Please note that all values here are machine-learned estimates of the indicated method's results, not actual calculations or measurements. Some random noise has been added.

For Bi substituting for C in the first coordination shell of the Ca_C substitutional defect in diamond, the pairing energy (isolated neutral defects minus neutral pair, positive if bound) expected from estimated HSE06 is about 5.2 eV.
Applied to a single Sr atom replacing W adjacent to a single Ta adatom in monolayer WS2 (remark: all defects neutral), estimated HSE06 gives the defect-defect binding energy as 2.1 eV.
Estimated HSE06 puts the defect binding energy (pair and separate parts all uncharged, positive means bound) for a defect pair in rutile SnO2 with Al on the Sn sublattice next to an extra Co atom between lattice sites at about 3.1 eV.
Density functional theory with estimated r2SCAN puts the relaxed adhesion energy (work per area to split the interface, minimized over which surface keeps the impurity) for the interface between Re(0001) and tungsten carbide-type MoC(10-10) containing 7.3e14 atoms/cm² of Cl (remark: not checked against measurements) at about 0.07 J/m2.
The table lists the estimated r2SCAN work of adhesion (energy per area to part the interface into relaxed surfaces, leaving the impurity where the energy is lower) for PtSi(210) (MnP structure) coated with K(110), with an amount of Zr equivalent to 2/3 ML at the boundary (remark: not checked against measurements) as 0.83 J/m².
For the nearest-neighbour pair of W at a site normally held by Zn and H at a site normally held by Te in ZnTe (F-43m), the neutral complex binding energy expected from estimated HSE06 is about 1.0 eV.
For an extra Cu atom between lattice sites held at a dopant-vacancy complex of composition ZnV in Si (Fd-3m), the trapping energy (energy released when the neutral cluster binds one more neutral interstitial) expected from estimated HSE06 is 3.4 eV.
Modelling Ti2Ga3 (relaxed from COD 1522704) on Si(111) with the Zr_i defect at the interface (remark: an idealized interface) with estimated r2SCAN, one finds that the interface segregation energy is -2.0 eV.
Applied to the NiAl(110)/Ti-ended TiB2(0001) (aluminium diboride structure) boundary decorated with 5.7 C atoms per square nanometre (remark: this method has passed no lab check, and failed one on pairs that react), estimated r2SCAN+rVV10 gives the impurity-modified work of separation as 4.0 J/m2.
Based on estimated HSE06, the binding energy (energy released when two neutral defects form a neutral pair) for a pair of adjacent defects in Si (Fd-3m) comprising the Ba_Si substitutional defect and substitutional W on the Si site is estimated at 2.59 eV.
Estimated HSE06 | a single Ta interstitial bound to the Ga4V complex in Si | interstitial trapping energy (energy before capture minus energy after, neutral charge states throughout) | about 1.7 eV
The estimated r2SCAN prediction for the interfacial work of separation of TiN(001)/rock salt-type HfC(001) with 7.0e14 atoms/cm² of N between film and substrate (remark: not checked against measurements) is about 1.6 J/m2.
Evaluating the minimum segregation energy (interface minus semiconductor interior, at the most favourable site) for an interface between CoSi2 (fluorite type) and Si(111) containing an interstitial Ni atom (remark: an idealized interface) with estimated r2SCAN gives about -1.5 eV.
At the estimated r2SCAN level, the best-site segregation energy for N substituting for Si sitting between the Er film and the Si(111) surface (remark: an idealized interface) is -2.0 eV.
The estimated r2SCAN result for the relaxed work of separation of Au(111) on rock salt-type SrO(001) with C at a dose of 7.6e14 cm^-2 between them (remark: not checked against measurements) is about 0.0 J/m².
